Formula  Symmetry  Method  Electron effective mass in the ab plane [m0]
CeMnO4  I41/amd  ML-r²SCAN+U  14.7
Rb6TaVSe8  P-4m2, #115  ML-r²SCAN+rVV10  3.0